Machine-learning estimates for known or invented materials (not calculations)

film of P21/m MoTe2 (001) on Cmc21 HfGeTe4 (010) by ML-r2SCAN+rVV10 with HSE06 band edges (remark: this method failed a lab check) => electron barrier 0.62 eV
film of Fm-3m NiSi2 (111) on I4/mmm CaO2 (001) by ML-r2SCAN+rVV10 with HSE06 band edges (remark: this method failed a lab check) => electron barrier 3.37 eV
Fm-3m PaAs(100) on P-3m1 CaMg2Sb2(0001) by ML-r2SCAN+rVV10 with HSE06 band edges (remark: this method failed a lab check) => electron barrier 0.50 eV
film of P-62m TaN (10-10) on P21/m TiS3 (10-1) by ML-r2SCAN+rVV10 with HSE06 band edges (remark: this method failed a lab check) => electron barrier 0.27 eV
film of Pbam Ti9Se2 (010) on Cmc21 Al4CO4 (010) by ML-r2SCAN+rVV10 with HSE06 band edges (remark: this method failed a lab check) => electron barrier 1.51 eV
film of R-3m As (0001) on F-43m AgI (110) by ML-r2SCAN+rVV10 with HSE06 band edges (remark: this method failed a lab check) => electron barrier 1.15 eV
film of Fm-3m Cu (110) on I4/mmm Ba2SnO4 (001) by ML-r2SCAN+rVV10 with HSE06 band edges (remark: this method failed a lab check) => electron barrier 1.12 eV
film of Pm-3m Ti3AlN (110) on P-4m2 AlGaAs2 (100) [zincblende (110)] by ML-r2SCAN+rVV10 with HSE06 band edges (remark: this method failed a lab check) => electron barrier 0.94 eV
film of P6422 TaSi2 (10-10) on Fm-3m SrS (100) by ML-r2SCAN+rVV10 with HSE06 band edges (remark: this method failed a lab check) => electron barrier 0.79 eV
P63/mmc NbSe2(0001) on P63mc InN(10-10) by ML-r2SCAN+rVV10 with HSE06 band edges (remark: this method failed a lab check) => electron barrier -0.30 eV
film of Pnma HfSi (110) on Fm-3m PbSe (100) by ML-r2SCAN+rVV10 with HSE06 band edges (remark: this method failed a lab check) => electron barrier -0.23 eV
film of Pnma IrSi (010) on I41/amd ZrSiO4 (110) by ML-r2SCAN+rVV10 with HSE06 band edges (remark: this method failed a lab check) => electron barrier 1.75 eV
film of P6222 NbSi2 (0001) on Cc Cu2GeS3 (010) by ML-r2SCAN+rVV10 with HSE06 band edges (remark: this method failed a lab check) => electron barrier 0.49 eV
Pnma PdSi(011) on I4/mmm K2UO4(001) by ML-r2SCAN+rVV10 with HSE06 band edges (remark: this method failed a lab check) => electron barrier 0.78 eV
film of Pmmn CuTe (001) on P213 OsSi (100) by ML-r2SCAN+rVV10 with HSE06 band edges (remark: this method failed a lab check) => electron barrier 0.74 eV
film of P63/mmc Tb (10-10) on I41/a SrZnF4 (001) by ML-r2SCAN+rVV10 with HSE06 band edges (remark: this method failed a lab check; 4f levels left out) => electron barrier 0.84 eV
Fm-3m Pt(100) on Pnnm In4Se3(010) by ML-r2SCAN+rVV10 with HSE06 band edges (remark: this method failed a lab check) => electron barrier 0.18 eV
film of Fm-3m Cu (100) on I222 Ag2BaSnS4 (100) by ML-r2SCAN+rVV10 with HSE06 band edges (remark: this method failed a lab check) => electron barrier 1.00 eV
film of Im-3m V (110) on Fd-3m La2Hf2O7 (110) by ML-r2SCAN+rVV10 with HSE06 band edges (remark: this method failed a lab check) => electron barrier 1.74 eV
film of I4/mmm VNi3 (101) on Fddd RuGa2 (001) by ML-r2SCAN+rVV10 with HSE06 band edges (remark: this method failed a lab check) => electron barrier 0.78 eV
film of I41md NbAs (001) on P63/mmc WS2 (0001) by ML-r2SCAN+rVV10 with HSE06 band edges (remark: this method failed a lab check) => electron barrier 0.64 eV
film of Fm-3m Pd (111) on C2/m MgV2O6 (001) by ML-r2SCAN+rVV10 with HSE06 band edges (remark: this method failed a lab check) => electron barrier 1.02 eV
Pm-3m ScPd3(100) on Fm-3m NaF(100) by ML-r2SCAN+rVV10 with HSE06 band edges (remark: this method failed a lab check) => electron barrier 2.19 eV
film of Im-3m K (100) on R3c BaB2O4 (11-20) by ML-r2SCAN+rVV10 with HSE06 band edges (remark: this method failed a lab check) => electron barrier 1.16 eV
film of P63/mmc Os (10-10) on Pm-3m SrTiO3 (100), lattice match 2 by ML-r2SCAN+rVV10 with HSE06 band edges (remark: this method failed a lab check) => electron barrier 0.54 eV
film of Pnma NiSi (011) on Fddd BaAu2P4 (011) by ML-r2SCAN+rVV10 with HSE06 band edges (remark: this method failed a lab check) => electron barrier 0.39 eV
Fm-3m HoAs(100) on F-43m CuBr(110) by ML-r2SCAN+rVV10 with HSE06 band edges (remark: this method failed a lab check; 4f levels left out) => electron barrier 0.92 eV
film of P63/mmc Mg (0001) on P-3c1 Mg4Nb2O9 (0001) by ML-r2SCAN+rVV10 with HSE06 band edges (remark: this method failed a lab check) => electron barrier 0.93 eV
film of Pnma Pt3Ge2 (001) on I4/m Ga2Te5 (101) by ML-r2SCAN+rVV10 with HSE06 band edges (remark: this method failed a lab check) => electron barrier 0.81 eV
film of Fm-3m Al (111) on Pnma GdAlO3 (110) by ML-r2SCAN+rVV10 with HSE06 band edges (remark: this method failed a lab check; 4f levels left out) => electron barrier 2.43 eV
film of Pa-3 PdAs2 (100) on Im-3 IrAs3 (110), lattice match 3 by ML-r2SCAN+rVV10 with HSE06 band edges (remark: this method failed a lab check) => electron barrier 1.10 eV
film of Fm-3m TiN (100) on F-43m CdTe (110) by ML-r2SCAN+rVV10 with HSE06 band edges (remark: this method failed a lab check) => electron barrier 0.19 eV